| formula | space group | method | estimated least direct gap [eV] |
|---|---|---|---|
| Pd2GaAlOs4As4I6 | P-1 | ML-HSE06 hybrid DFT | 1.33 |
| WN4O12 | C2/m | ML-r²SCAN+U | 2.61 |
| WO7Ti2 | Cm | ML-r²SCAN+rVV10 | 2.55 |
| Cu2CeCs2S4 | C2/m | ML-HSE06 hybrid DFT | 1.40 |
| Rb3SI | P4/nmm | ML-HSE06 hybrid DFT | 2.78 |
| BaMn2O4 | Pbcm | ML-HSE06 hybrid DFT | 3.90 |
| barium selenate (BaSeO4) | I41/a | ML-r2SCAN meta-GGA | 4.86 |
| C22H42N4MnO6 | P-1 | ML-HSE06 hybrid DFT | 4.18 |
| PaSc2In2S6 | C2/m | ML-r²SCAN+rVV10 | 0.41 |
| ZrSO5 | P4/nmm | ML-r²SCAN+rVV10 | 3.99 |
| La3NaGeS7 | P63 | ML-HSE06 hybrid DFT | 3.15 |
| C5H6I2OSe | P21/c | ML-r²SCAN+rVV10 | 1.97 |
| Zr2N2O | Pnma | ML-HSE06 hybrid DFT | 2.01 |
| Ag5K10H3S2O4 | P-1 | ML-r2SCAN meta-GGA | 2.18 |
| N2TeS2 | C2/m | ML-r²SCAN+rVV10 | 1.36 |
| C8H16Cl2O4Pu | P-1 | ML-HSE06 hybrid DFT | 2.91 |
| Ag2PoBr4 | I4/m | ML-HSE06 hybrid DFT | 2.90 |
| PaBaS4 | C2 | ML-r2SCAN meta-GGA | 1.18 |
| tricesium arsenide (Cs3As) | P63/mmc | ML-r2SCAN meta-GGA | 0.42 |
| Ga2Li3As3 | P63mc | ML-HSE06 hybrid DFT | 1.11 |
| AuP10 | P-1 | ML-r²SCAN+rVV10 | 1.22 |
| WAsGeSe2 | P3m1 | ML-r²SCAN+rVV10 | 0.94 |
| Zn2BaCs2S3O5 | I-4 | ML-r2SCAN meta-GGA | 3.46 |
| CuTcO3 | R3c | ML-r2SCAN meta-GGA | 0.56 |
| BeSrOTe | Cmcm | ML-HSE06 hybrid DFT | 3.15 |
| LiSbSe2 | Fd-3m | ML-r²SCAN+rVV10 | 1.45 |
| Cd3HgTe4 | I4 | ML-HSE06 hybrid DFT | 1.13 |
| Sn2CsCl5 | P1 | ML-r²SCAN+rVV10 | 3.22 |
| SnTaO4 | Pna21 | ML-r2SCAN meta-GGA | 2.40 |
| Nb2FeF12 | Imma | ML-r²SCAN+U+rVV10 | 2.02 |
| YbNO3 | Pmmn | ML-r2SCAN meta-GGA | 0.37 |
| CuRbCsP | P21/m | ML-r²SCAN+rVV10 | 1.06 |